## monoclinic BaZr$_{5}$O$_{11}$ (P2$_{1}$/c)
ML-r2SCANh results
static dielectric constant κ: 20.1

## Pt$_{3}$Sn (111) on top of Sr-terminated SrHfO$_{3}$ (101) (orthorhombic perovskite type)
ML-r2SCAN+rVV10 results
remark: this method failed a lab check
separation work: 1.21 J m⁻²

## hexagonal AlRhGe$_{3}$(10$\bar{1}$2) surface (P6$_{3}$22)
ML-r2SCAN meta-GGA results
work function Φ: 4.45 eV

## Cs9AsTe3 (Pm-3m), neutral Cs vacancy, Cs-rich
ML-r2SCAN+rVV10 results
defect formation energy: 1.12 eV

## ML phosphorene contacted by NbS$_{2}$
ML-r2SCAN+rVV10 with HSE06 band edges results
remark: this method failed a lab check
Schottky barrier to the conduction band: 1.34 eV

## rhombohedral Sc$_{2}$Al$_{2}$Co$_{15}$(10$\bar{1}$4) surface (R$\bar{3}$m)
ML-r2SCAN meta-GGA results
surface formation energy: 2.27 J m⁻²

## GaAs (110) covered by Ti$_{2}$GaC (0001)
ML-r2SCAN+rVV10 with HSE06 band edges results
remark: this method failed a lab check
Schottky barrier to the conduction band: 0.47 eV

## TaSi$_{2}$ contact on CdSe (0001)
ML-r2SCAN meta-GGA results
areal energy density of the interface: 1.45 J m⁻²

## rhombohedral ZnBeS$_{2}$(11$\bar{2}$6) surface (R3m)
ML-r2SCAN meta-GGA results
E$_{vac}$ − E$_{VBM}$: 6.36 eV

## YNbO$_{4}$ (010) covered by Pt (110)
ML-r2SCAN+rVV10 with HSE06 band edges results
remark: this method failed a lab check
Schottky barrier to the conduction band: 1.29 eV

## Mn4Ga3Al17 (Cmmm)
ML-r2SCAN meta-GGA results
formation energy: -0.12 eV atom⁻¹

## orthorhombic NbSb$_{2}$ (niobium diantimonide) (Cmcm)
ML-r2SCAN meta-GGA results
average linear thermal expansion coefficient at 300 K: 9.4 ×10⁻⁶ K⁻¹

## Al$_{0.0625}$Ga$_{0.9375}$As$_{0.5}$Sb$_{0.5}$/In$_{0.125}$Al$_{0.4375}$Ga$_{0.4375}$P, coherently strained to (001)-oriented GaAs
ML-HSE06+SOC results
remark: this method failed a lab check
CBO (In$_{0.125}$Al$_{0.4375}$Ga$_{0.4375}$P − Al$_{0.0625}$Ga$_{0.9375}$As$_{0.5}$Sb$_{0.5}$): -0.23 eV

## orthorhombic Sr$_{2}$Ni$_{3}$(110) surface (Cmce)
ML-r2SCAN meta-GGA results
work function Φ: 2.50 eV

## C18H15NO2 (P-1), (21-2) surface
ML-r2SCAN+rVV10 results
E$_{vac}$ − E$_{VBM}$: 5.31 eV

## monoclinic AgSiSbO$_{5}$ (C2/c), Ag$_{Sb}$ defect
ML-HSE06 hybrid DFT results
remark: further charges may be stable
(−1/0) thermodynamic transition level above the valence band edge: 0.72 eV